Q: What does ML-r2SCAN give for Ba2NbMo6PdW3 in P-4m2?
A: The ε″ (interband, 5 eV) is 11.3.

Q: What does ML-r2SCAN give for Sc₂Pd₃Ga₉ in Cmcm?
A: The density is 7.61 g/cm3.

Q: What does ML-r2SCAN give for CaAl₂GaBi₃O₁₀ in Cmm2?
A: The αe is 2.19.

Task: estimate the ML-r2SCAN with HSE06's shift result for amorphous In₀.₅₈Sn₀.₁₈P₀.₁₃La₀.₁₁O₁.₇₂ (remark: a learned potential made the glass; this method failed a lab check).
Answer: refractive index at 633 nm 1.997

Q: What does ML-r2SCAN give for LaGaWO₆ in P3̄1c?
A: The longitudinal speed of sound is 5.69 km s⁻¹.

Task: estimate the ML-r2SCAN+rVV10 and r2SCAN result for RbSrBr3 in Pnma.
Answer: αe 3.50

Task: estimate the ML-r2SCAN shifted to the HSE06 gap result for CsB3S5 in P212121.
Answer: limiting efficiency of a 0.5-micrometre-thick solar cell based on the direct absorption spectrum 0.0 %

Task: estimate the ML-r2SCAN+U result for YGaSeO₆ in P6₃mc.
Answer: specific isochoric heat capacity cv at T = 298 K 0.487 J g⁻¹ K⁻¹

Task: estimate the ML-r2SCAN shifted to the HSE06 gap result for Na₂Mg₂Sc₅VTe₂O₁₉ in Pca2₁.
Answer: estimated absorption edge offset above Eg 0.267 eV

Q: What does ML-r2SCAN+rVV10 give for the In (101)–O-terminated PtCoO₂ (0001) interface (remark: this method failed a lab check)?
A: The θc is 0 degrees.

Q: What does ML-r2SCAN+rVV10 give for a neutral vacancy on the zinc sublattice in Mg₇ZnTe₈ in F4̄3m (Zn-rich conditions)?
A: The defect formation energy without geometry optimisation is 3.52 eV.

Q: What does ML-r2SCAN give for Ta₁₁TcGe₂₄ in C2?
A: The reflectance (λ = 450 nm) is 53.2 %.

Q: What does ML-r2SCAN give for Ca₃RuAg in C2/m?
A: The shear sound velocity is 1.96 km s⁻¹.

Task: estimate the ML-r2SCAN with spin–orbit coupling result for CsRbSr₂Sb₂ in I2₁2₁2₁.
Answer: magnitude of the conduction-band spin splitting 0.0 meV

Q: What does ML-r2SCAN+rVV10 shifted to the HSE06 gap give for C₁₃H₁₁Br₂As in Cmm2?
A: The Δn(λ → ∞) is 0.198.

Q: What does ML-r2SCAN+rVV10 give for Ca₃ScP₃ in Pnma (T = 300 K)?
A: The 90% thermal conductivity accumulation frequency is 184 cm-1.